Calculated results with some random noise added

[approximate r2SCAN] θ-Al2O3, Ge_Al-V_Al pair in charge state -2: diffusion barrier (along [0 1 0]) = 2.24 eV
[approximate HSE06] Si-I, extra, interstitial N atom: ε(+1/0) referenced to the valence band edge = 0.51 eV
[approximate HSE06] monoclinic HfO2 [P21/c], 1NN complex of one C atom in place of a host O atom with the N-on-O substitution (remark: a level of C_O–N_O may be missing): binding energy associated with C_O(-2) + N_O(-1) → C_O–N_O(-3) = -0.29 eV